A fitted model's guesses for possibly hypothetical materials (not first-principles results)

When a ZnS0.8125Te0.1875/Ge heterostructure (substrate: InP(001)) is calculated with ML-HSE06+SOC (remark: this method failed a lab check), the Ev(first layer) - Ev(second layer) is -1.26 eV.
We ran ML-HSE06+SOC on Cd0.625Mg0.375S0.4375Se0.5625/CdS0.75Te0.25 on InAs(001) (remark: this method failed a lab check) and found that its Ev(first layer) - Ev(second layer) is -0.50 eV.
We ran ML-HSE06+SOC on an In0.8125Al0.1875P/Hg0.4375Mg0.5625Se heterostructure (substrate: In0.5Ga0.5As(110)) (remark: this method failed a lab check) and found that its Ev(first layer) - Ev(second layer) is 0.31 eV.
When a CdS/In0.5625Ga0.4375As0.125P0.875 heterostructure (substrate: GaAs0.3125Sb0.6875(001)) is calculated with ML-HSE06+SOC (remark: this method failed a lab check), the Ev(first layer) - Ev(second layer) is -1.09 eV.
We ran ML-HSE06+SOC on a GaAs0.3125Sb0.6875/Al0.625Ga0.375Sb heterostructure (substrate: In0.0625Al0.9375Sb(001)) (remark: this method failed a lab check) and found that its Ev(first layer) - Ev(second layer) is 0.29 eV.
We ran ML-HSE06+SOC on an In0.0625Al0.125Ga0.8125As0.3125Sb0.6875/In0.5Ga0.5As heterostructure (substrate: GaSb(001)) (remark: this method failed a lab check) and found that its Ev(first layer) - Ev(second layer) is 0.28 eV.
When an In0.8125Al0.1875As0.75P0.25/In0.5Al0.5As heterostructure (substrate: InP(001)) is calculated with ML-HSE06+SOC (remark: this method failed a lab check), the Ev(first layer) - Ev(second layer) is 0.13 eV.
When an In0.0625Ga0.9375As0.1875P0.8125/In0.0625Ga0.9375As heterostructure (substrate: GaAs(001)) is calculated with ML-HSE06+SOC (remark: this method failed a lab check), the Ev(first layer) - Ev(second layer) is -0.26 eV.
We ran ML-HSE06+SOC on In0.125Ga0.875As/GaAs0.625Sb0.375 on Ge(110) (remark: this method failed a lab check) and found that its Ev(first layer) - Ev(second layer) is -0.49 eV.
We ran ML-HSE06+SOC on an In0.3125Ga0.6875As0.75Sb0.25/In0.25Al0.5Ga0.25Sb heterostructure (substrate: InP(001)) (remark: this method failed a lab check) and found that its Ev(first layer) - Ev(second layer) is -0.45 eV.
When a GaAs/Al0.6875Ga0.3125As0.75P0.25 heterostructure (substrate: AlAs0.5P0.5(001)) is calculated with ML-HSE06+SOC (remark: this method failed a lab check), the Ev(first layer) - Ev(second layer) is 0.56 eV.
When In0.125Al0.25Ga0.625Sb/GaAs0.25P0.75 on InAs(001) is calculated with ML-HSE06+SOC (remark: this method failed a lab check), the Ev(first layer) - Ev(second layer) is 0.35 eV.
When an InAs0.875Sb0.125/In0.5625Al0.4375P heterostructure (substrate: InP(001)) is calculated with ML-HSE06+SOC (remark: this method failed a lab check), the Ev(first layer) - Ev(second layer) is 0.85 eV.
When Al0.0625Ga0.9375N/In0.375Al0.5625Ga0.0625N on GaN(10−10) is calculated with ML-HSE06+SOC (remark: this method failed a lab check), the Ev(first layer) - Ev(second layer) is -0.08 eV.
When a GaAs/Hg0.1875Zn0.8125S0.6875Se0.125Te0.1875 heterostructure (substrate: Al0.75Ga0.25P(001)) is calculated with ML-HSE06+SOC (remark: this method failed a lab check), the Ev(first layer) - Ev(second layer) is 0.75 eV.
When a Si0.09375Ge0.90625/In0.125Al0.875As0.9375Sb0.0625 heterostructure (substrate: AlAs(001)) is calculated with ML-HSE06+SOC (remark: this method failed a lab check), the Ev(first layer) - Ev(second layer) is 0.87 eV.